Output of a DFT surrogate (not calculations).

ML-r2SCAN+rVV10 run on monolayer HfSe2 on Tl(10-10) finished: energy per unit area to separate the interface into unrelaxed slabs = 0.5 J m⁻²